Machine-learning estimates for possibly hypothetical materials:

ML-r2SCAN gives Au and Ca on each other's sites in Ca5IrAu2 (space group Pbam) (charge: 0) an energy to exchange two nearby atoms of 1.91 eV.

ML-r2SCAN gives a pair of B_Nb and Nb_B antisite defects in Nb5Si3B (space group P63/mcm, No. 193) (charge: 0) an energy to exchange two nearby atoms of 6.54 eV.

ML-r2SCAN gives a pair of Th_Sb and Sb_Th antisite defects in LaThZr5Bi2Sb3 (space group P63/mcm, No. 193) (charge: 0) an energy to exchange two nearby atoms of 2.03 eV.

ML-r2SCAN+rVV10 gives a pair of As_Cd and Cd_As antisite defects in CdAs2 (space group I4122, No. 98) (charge: 0) an energy to exchange two nearby atoms of 2.26 eV.